{"compound": "crystalline ZrN on amorphous SiO2", "method": "ML-r2SCAN", "remark": "a learned potential made the glass", "unrelaxed work of adhesion [J/m²]": 1.4}
{"compound": "crystalline Cu3Pd/amorphous Al2O3 gate stack, interfacial oxygen 7 nm⁻²", "method": "ML-r2SCAN", "remark": "a learned potential made the glass", "unrelaxed work of adhesion [J/m²]": 2.2}
{"compound": "FeTi/amorphous SiO2 gate stack", "method": "ML-r2SCAN", "remark": "a learned potential made the glass", "unrelaxed work of adhesion [J/m²]": 2.5}
{"compound": "crystalline Lu3Ta on amorphous HfSiO4", "method": "ML-r2SCAN", "remark": "a learned potential made the glass", "unrelaxed work of adhesion [J/m²]": 3.7}
{"compound": "largely disordered Ca3Mo/amorphous ZrO2 gate stack", "method": "ML-r2SCAN", "remark": "a learned potential made the glass", "unrelaxed work of adhesion [J/m²]": 4.0}
{"compound": "Lu3Bi/amorphous ZrO2 gate stack", "method": "ML-r2SCAN", "remark": "a learned potential made the glass", "unrelaxed work of adhesion [J/m²]": 3.8}
{"compound": "Ir3W/amorphous ZrO2 gate stack, interfacial oxygen 7 nm⁻²", "method": "ML-r2SCAN", "remark": "a learned potential made the glass", "unrelaxed work of adhesion [J/m²]": 2.5}
{"compound": "Bi3Ta on amorphous SiO2", "method": "ML-r2SCAN", "remark": "a learned potential made the glass", "unrelaxed work of adhesion [J/m²]": 0.0}
{"compound": "crystalline Hf3MoC4/amorphous HfO2 gate stack, interfacial oxygen 2 nm⁻²", "method": "ML-r2SCAN", "remark": "a learned potential made the glass", "unrelaxed work of adhesion [J/m²]": 3.7}
{"compound": "Y3Ga on amorphous SiO2", "method": "ML-r2SCAN", "remark": "a learned potential made the glass", "unrelaxed work of adhesion [J/m²]": 3.2}
{"compound": "largely disordered LuTi on amorphous Al2O3", "method": "ML-r2SCAN", "remark": "a learned potential made the glass", "unrelaxed work of adhesion [J/m²]": 4.7}
{"compound": "Cr3Ni on amorphous HfO2", "method": "ML-r2SCAN", "remark": "a learned potential made the glass", "unrelaxed work of adhesion [J/m²]": 2.8}
{"compound": "IrRe on amorphous HfO2", "method": "ML-r2SCAN", "remark": "a learned potential made the glass", "unrelaxed work of adhesion [J/m²]": 2.3}
{"compound": "NbW/amorphous ZrO2 gate stack", "method": "ML-r2SCAN", "remark": "a learned potential made the glass", "unrelaxed work of adhesion [J/m²]": 3.3}
{"compound": "AlBa on amorphous ZrO2 with 7 O/nm² between them", "method": "ML-r2SCAN", "remark": "a learned potential made the glass", "unrelaxed work of adhesion [J/m²]": 2.9}
{"compound": "crystalline NbTaN2 on amorphous ZrO2", "method": "ML-r2SCAN", "remark": "a learned potential made the glass", "unrelaxed work of adhesion [J/m²]": 2.1}
{"compound": "Al3Y/amorphous HfO2 gate stack", "method": "ML-r2SCAN", "remark": "a learned potential made the glass", "unrelaxed work of adhesion [J/m²]": 2.2}
{"compound": "Mo3Al on amorphous HfO2", "method": "ML-r2SCAN", "remark": "a learned potential made the glass", "unrelaxed work of adhesion [J/m²]": 2.3}
{"compound": "Mo3Ti/amorphous HfSiO4 gate stack", "method": "ML-r2SCAN", "remark": "a learned potential made the glass", "unrelaxed work of adhesion [J/m²]": 2.1}
{"compound": "crystalline Hf3SbN4/amorphous Al2O3 gate stack", "method": "ML-r2SCAN", "remark": "a learned potential made the glass", "unrelaxed work of adhesion [J/m²]": 1.1}
{"compound": "crystalline Ta3AlN4 on amorphous ZrO2", "method": "ML-r2SCAN", "remark": "a learned potential made the glass", "unrelaxed work of adhesion [J/m²]": 2.3}
{"compound": "crystalline Pd3MoC4/amorphous HfO2 gate stack", "method": "ML-r2SCAN", "remark": "a learned potential made the glass", "unrelaxed work of adhesion [J/m²]": 1.7}
{"compound": "PdCd on amorphous SiO2", "method": "ML-r2SCAN", "remark": "a learned potential made the glass", "unrelaxed work of adhesion [J/m²]": 0.3}
{"compound": "Mo3Ta/amorphous SiO2 gate stack", "method": "ML-r2SCAN", "remark": "a learned potential made the glass", "unrelaxed work of adhesion [J/m²]": 2.0}